Estimates, from a fitted model

Columns: ML-estimated compressional wave velocity [km/s]; ML-estimated melting temperature [K]; ML-estimated bulk modulus [gigapascals]
Cu0.46Ag0.54InTe2 (copper silver indium telluride) | 3.35, 1014, 37.9
ZrTi2 (Fd-3m) | 5.2, 1682, 99
Al0.86Fe1.14O3 (R-3c) | 8.7, 1813, 204
HgAgInSe3 (mercury silver indium selenide) | 3.21, 1043, 45.9
Ag2S0.59Se0.41 | 3.17, 1088, 62
Be3Ge2 (beryllium germanide) (P-3m1) | 6.7, 1266, 94
KNiAs (potassium nickel arsenide) | 3.75, 1108, 34.8
FeInTe3 (iron indium telluride) | 2.86, 965, 30.6
Mo2Pd intermetallic | 5.6, 1993, 245
MgSb (Pbca) | 4.07, 983, 42.0
HfSnSe3 | 2.86, 1346, 30.7
Sr0.15Sn0.85O | 3.42, 1217, 33.0